compound & space group & functional & cohesive energy with spin-orbit coupling [eV/atom] \\
\hline
AgCrNpO$_6$ & P$\bar{3}$1c & ML-DFT-r2SCAN & 5.05 \\
RbHfBr$_6$ & C2/c & ML-r2SCAN+rVV10 & 3.37 \\
ordered Ta$_{1.8}$Nb$_{1.2}$TeSe$_{0.6}$S$_{0.4}$ & P2$_1$/m & ML-DFT-r2SCAN & 5.81 \\
Ca$_2$Zn$_4$Si$_3$Bi & P$\bar{4}$m2 & ML-DFT-r2SCAN & 2.80 \\
Mn$_2$GeO$_6$ & C2/m & ML-r2SCAN+rVV10 & 5.03 \\
ordered RbSrSb$_{0.5}$P$_{0.5}$ & P4mm & ML-r2SCAN+rVV10 & 2.89 \\
Ca$_2$CdSb$_2$ & Pnma & ML-r2SCAN+rVV10 & 3.16 \\
Ti$_2$Ag$_3$Si & R$\bar{3}$m & ML-DFT-r2SCAN & 3.92 \\